At the ML-r2SCAN+D3 level, Ge19Se70S11 glass (remark: a learned potential made the glass) shows a predicted energy gap excluding band tails of 1.8 eV.
According to ML-RPBE, the (001) surface of Co5ZnBi (I4/mmm) has a DFT (RPBE) adsorption energy for O* of 1.7 eV.
According to ML-GW (G0W0 from HSE06), orthorhombic La3TlO6 (No. 36) has a predicted energy gap of 3.9 eV.
At the ML-r2SCAN+rVV10 level, monoclinic ThI2Cl2 (No. 12) shows a m_e* of 5 m_0.
According to ML-r2SCAN, quasi-harmonic to first order, monoclinic Fe12Al3Ge4 (No. 11) has a r²SCAN orientation-averaged coefficient of linear thermal expansion at 300 K of 13 10⁻⁶/K.
At the ML-DFT (r2SCAN) level, Si/Li site exchange in orthorhombic LiSi6 (No. 63) (charge: 0) shows an energy cost of swapping two nearby atoms of 1.7 eV.
According to ML-DFT (r2SCAN), trigonal Cd2MgP2 (No. 164) has a r2SCAN-calculated ε_inf of 12.
At the ML model of a learned potential level, 86.9Ga2O3·13.1TiO2 glass shows a mass per unit volume of 4.3 g/cm3.
At the ML-DFT (r2SCAN) level, monoclinic Pd7Ca3 (No. 12) shows a Drude plasma frequency of 3.2 eV.
At the ML-DFT (r2SCAN) level, NiGe/GaAs(110) shows an areal energy density of the interface of 1.1 J/m2.
According to ML-HSE06 + SOC, In0.875Ga0.125P0.6875Sb0.3125/In0.4375Al0.1875Ga0.375As0.375P0.625 on a (001) InP substrate (remark: this method failed a lab check) has a ΔE_c (In0.4375Al0.1875Ga0.375As0.375P0.625 relative to In0.875Ga0.125P0.6875Sb0.3125) of 0.2 eV.
According to ML-DFT (r2SCAN), Al2O3 covered by crystalline Ni3Pt (remark: a learned potential made the glass; this method failed a lab check) has an effective metal work function of 5.0 eV.